| Crystal | Functional | Remark | Dens. [g cm⁻³] |
|---|---|---|---|
| amorphous Zn56Mg21Ge17Sn6 oxide | ML-r²SCAN+rVV10 | a learned potential made the glass | 4.97 |
| amorphous Y58Hf37La5 oxide | ML-r²SCAN+rVV10 | a learned potential made the glass | 6.82 |
| amorphous Al0.3Si0.28Zr0.23Sr0.19OxNy (N/(N+O) = 0.5) | ML-r²SCAN+rVV10 | a learned potential made the glass | 3.95 |
| amorphous Al2O3-SiO2-P2O5-Li2O (31.9 mol% SiO2, 10.9 mol% P2O5 and 4.2 mol% Li2O, balance Al2O3) | ML-r²SCAN+rVV10 | a learned potential made the glass | 2.76 |
| amorphous Ta2O5-Nb2O5-La2O3 (17 mol% Nb2O5 and 12 mol% La2O3, balance Ta2O5) | ML-r²SCAN+rVV10 | a learned potential made the glass | 6.87 |
| amorphous GeO2-TiO2-Bi2O3 (25.6 mol% TiO2 and 2.6 mol% Bi2O3, balance GeO2) | ML-r²SCAN+rVV10 | a learned potential made the glass | 3.93 |
| amorphous Al2O3-ZnO-SiO2-In2O3 (29.2 mol% ZnO, 16.9 mol% SiO2 and 6.9 mol% In2O3, balance Al2O3) | ML-r²SCAN+rVV10 | a learned potential made the glass | 3.80 |
| amorphous Nb47Ta30B18P5 | ML-r²SCAN | a learned potential made the glass | 10.52 |
| amorphous Al55Nb42Mo3 oxide | ML-r²SCAN+rVV10 | a learned potential made the glass | 4.01 |
| amorphous Zn0.58In0.36Sn0.06O1.24 | ML-r²SCAN+rVV10 | a learned potential made the glass | 6.25 |
| amorphous Si0.63Al0.37OxNy (N/(N+O) = 0.2) | ML-r²SCAN+rVV10 | a learned potential made the glass | 2.69 |
| amorphous Ta53Ti31W16 | ML-r²SCAN | a learned potential made the glass | 13.23 |
| amorphous Nb46Si32S22 | ML-r²SCAN+rVV10 | a learned potential made the glass | 5.87 |
| amorphous Ge66Te20Al7La7 oxide | ML-r²SCAN+rVV10 | a learned potential made the glass | 4.46 |
| amorphous S43Ga25Se17Sb15 | ML-r²SCAN+rVV10 | a learned potential made the glass | 4.06 |
| amorphous Al2O3-MgO-SiO2-ZrO2 (26.6 mol% Al2O3, 24.1 mol% SiO2 and 13.9 mol% ZrO2, balance MgO) | ML-r²SCAN+rVV10 | a learned potential made the glass | 3.26 |